Estimated by a model fitted to DFT

1. ZrSiO4 (I41/amd), Pt migration by the interstitial mechanism, zircon-type, charge +2: estimated r²SCAN migration barrier 1.07 eV